{"formula": "AgIr2RuRh18Au2", "sg": "R-3m", "xc": "ML-hybrid DFT (HSE06)", "predicted band gap Eg [eV]": 0.0}
{"formula": "B12He", "sg": "#138", "xc": "ML-DD-RSH-CAM", "predicted band gap Eg [eV]": 2.1}
{"formula": "SrSi4PdS6O5", "sg": "P-1", "xc": "ML-r2SCAN, quasi-harmonic to first order", "αV/3 at room temperature (r2SCAN) [ppm/K]": 13}
{"formula": "GeInSb(01-12) surface", "sg": "#156", "xc": "ML-r2SCAN+rVV10", "surface formation energy [J/m^2]": 0.6}